Surrogate-model predictions

Formula, Theory, Remark, Work of separation [J/m²]
hexagonal MoTe2(0001) with a rock-salt LiI(100) overlayer, ML-estimated r2SCAN+rVV10, -, 0.25
L12 HfIr3(100) with a tetragonal SrGa4(101) overlayer, ML-estimated r2SCAN+rVV10, -, 4.28
α-MoGe2(101) with a hexagonal ZrB2(11-20) overlayer, ML-estimated r2SCAN+rVV10, -, 3.81
cubic Co2MnSi(111) with a hexagonal Hf3Al3C5(0001) overlayer, ML-estimated r2SCAN+rVV10, -, 3.51
bcc Li(110) with a bcc W(110) overlayer, ML-estimated r2SCAN+rVV10, -, 2.36
monoclinic Pb2O3(10-2) with an orthorhombic NbB(111) overlayer, ML-estimated r2SCAN+rVV10, this method failed a lab check: work of separation, 3.3
α-Pt2Si(112) with a tetragonal Ti5Se4(100) overlayer, ML-estimated r2SCAN+rVV10, -, 1.33
cubic NaBr(100) with a L10 NbIr(101) overlayer, ML-estimated r2SCAN+rVV10, this method failed a lab check: work of separation, 0.56
orthorhombic BeSiN2(100) with a rhombohedral Ba3W2O9(11-20) overlayer, ML-estimated r2SCAN+rVV10, -, 1.8
hexagonal Be(0001) with a cubic Sc3InN(110) overlayer, ML-estimated r2SCAN+rVV10, -, 2.09
cubic TiIr3(100) with a CaCu5-type YCo5(10-10) overlayer, ML-estimated r2SCAN+rVV10, -, 5.07
orthorhombic Ca3SiO(110) with a cubic Li3Sb(110) overlayer, ML-estimated r2SCAN+rVV10, -, 0.87
monoclinic Zn2V2O7(110) with a hexagonal NiSb(10-10) overlayer, ML-estimated r2SCAN+rVV10, this method failed a lab check: work of separation, 0.43
orthorhombic Ag3AsS4(110) with a tetragonal Ti5Se4(110) overlayer, ML-estimated r2SCAN+rVV10, this method failed a lab check: work of separation, 1.02
tetragonal PtS(101) with an orthorhombic Nb2C(100) overlayer, ML-estimated r2SCAN+rVV10, this method failed a lab check: work of separation, 2.87
cubic AlAs(110) with a tetragonal TiSb2(101) overlayer, ML-estimated r2SCAN+rVV10, this method failed a lab check: work of separation, 0.99
rhombohedral CdCl2(0001) with a fcc Cu(111) overlayer, ML-estimated r2SCAN+rVV10, this method failed a lab check: work of separation, 0.32
Pm-3m Ni3Ge(111) on I-4 Ni3P(110), ML-estimated r2SCAN+rVV10, -, 3.18
monoclinic Pd7Se2(100) with a trigonal IrGe4(0001) overlayer, ML-estimated r2SCAN+rVV10, -, 2.81
F-43m CdTe(100) on Pm-3m Na3OCl(110), ML-estimated r2SCAN+rVV10, -, 0.77
Cmcm BaPd(010) on P4/mmm TiAl(101), ML-estimated r2SCAN+rVV10, -, 1.22
Pbam Y4C5(010) on P6/mmm LaCu2(10-11), ML-estimated r2SCAN+rVV10, -, 2.23
palmierite-type Ba3V2O8(0001) with a rhombohedral Ga2O3(0001) overlayer, ML-estimated r2SCAN+rVV10, -, 1.37
P6222 NbSi2(10-10) on P4/mmm MnPt(001), ML-estimated r2SCAN+rVV10, -, 3.49
tetragonal Bi2O2Se(112) with a cubic BP(110) overlayer, ML-estimated r2SCAN+rVV10, -, 0.62
Ni(111) coating on MgWO4(010), ML-estimated r2SCAN+rVV10, this method failed a lab check: a work of adhesion's change between two substrates, 0.89
tetragonal FePd(101) with a rhombohedral Ni3Se2(11-20) overlayer, ML-estimated r2SCAN+rVV10, -, 2.99
hexagonal Tb(10-10) with a cubic Ba3SnO(100) overlayer, ML-estimated r2SCAN+rVV10, -, 1.36
P213 RhSi(100) on P21212 Pd7Se4(100), ML-estimated r2SCAN+rVV10, -, 2.59
TaN(10-10) (P-62m) with a cubic PrB6(111) overlayer, ML-estimated r2SCAN+rVV10, -, 3.33
hexagonal InN(11-20) with a hexagonal NbN(10-10) overlayer, ML-estimated r2SCAN+rVV10, this method failed a lab check: work of separation, 1.08
orthorhombic Ba3P4(110) with a tetragonal CdGeAs2(100) overlayer, ML-estimated r2SCAN+rVV10, -, 1.01